# Predictions of a model fitted to DFT for known or invented materials (not simulated directly)

[an ML model of the study of a defect (r²SCAN, against HSE06's band edges)] La₂O₄ (C2/m), Cl substituting for O (ClO) (remark: further charges may be stable): energy of formation of the defect with the Fermi energy at the gap centre, in the growth limit that favours it = 2.00 eV
[ML-r²SCAN+rVV10 with HSE06 band edges] ordered Cd₀.₅Zn₀.₅Se (Pna2₁), Cd-on-Zn antisite (CdZn), in the growth that favours it most (remark: further charges may be stable): formation energy with the Fermi level at midgap = 0.05 eV
[an ML model of the study of a defect (r²SCAN+rVV10, against HSE06's band edges, with one trapped carrier's self-interaction removed)] Rb2AgNbS4 (Fddd), Zr on Nb's site (remark: further charges may be stable): energy of formation of the defect with the Fermi energy at the gap centre, in the growth limit that favours it = 0.67 eV
[an ML model of the study of a defect (r²SCAN+rVV10, against HSE06's band edges)] La3BeTiS7 (P63), Ta on Ti's site (remark: further charges may be stable): energy of formation of the defect with the Fermi energy at the gap centre, in the growth limit that favours it = 0.05 eV